| Compound | Space group | System | Theory | Remark | Result |
|---|---|---|---|---|---|
| BaCaSiZr2 | Imm2 | - | ML-DFT-r2SCAN | - | heat of formation -0.21 eV/atom |
| lithium cadmium arsenide LiCdAs | F-43m | - | ML-DFT-r2SCAN | - | r2SCAN-BTE orientationally averaged lattice thermal conductivity at 300 K in the isotopically pure limit 5.1 W/mK |
| gadolinium vanadium oxide GdVO3 | P-1 | - | ML-r2SCAN+U | without LO-TO splitting | highest-frequency Γ mode without LO–TO splitting 665 cm-1 |
| Li4ZnGe2Te3S4 | C2 | - | ML-DFT-HSE06 | - | predicted energy band gap 2.57 eV |
| monolayer HfSe2 on Al(100) | - | - | ML-r2SCAN+rVV10 | - | unrelaxed separation energy per unit area 0.38 J/m² |
| aluminum boride Al2B5 | R-3m | - | ML-DFT-r2SCAN | - | heat of formation 0.06 eV/atom |
| LaMgCu2Zn | I-4m2 | - | ML-DFT-r2SCAN | - | K0 70 GPa |
| titanium tin oxide TiSn3O8 | P3221 | - | ML-r2SCAN, averaged at 300 K, over all directions | - | average hole effective mass 9.3 mₑ |
| fcc Au | - | Sn at infinite dilution | ML-DFT-r2SCAN | - | ΔH_sol (elemental solute reference) 0.10 eV |
| intermetallic MnRu4Ga3 | I4/mmm | (301) surface | ML-RPBE | - | adsorption energy of atomic hydrogen at the GGA-RPBE level -0.57 eV |
| ZnCr2Se4 | Cm | - | ML-r2SCAN+rVV10 | - | r2SCAN-BTE orientationally averaged lattice thermal conductivity at 300 K in the isotopically pure limit 7.8 W/mK |
| ThSc3Ge5Ru4Pt6 | R-3m | - | ML-DFT-r2SCAN | - | predicted energy band gap 0.00 eV |
| HgxMg1−xS (x = 0.5)–GaAs heterointerface, strained to Ge (110) | - | - | ML-HSE06+SOC | this method failed a lab check | valence-band offset (Hg0.5Mg0.5S minus GaAs) -1.31 eV |
| LaInO3–YInO3 heterointerface, strained to Ba0.5Sr0.5ZrO3 (001) | - | - | an ML model of a dielectric-dependent hybrid+SOC | this method failed a lab check | valence-band offset (LaInO3 minus YInO3) 0.05 eV |
| dysprosium zirconium oxide Dy2Zr2O7 | Fd-3m | - | ML-r2SCANh | - | high-frequency dielectric constant 4.18 |
| MgSb2S4 | P42/mbc | interstitial antimony | ML-DFT-HSE06 | further charges may be stable | (+/0) charge transition level above the VBM 1.45 eV |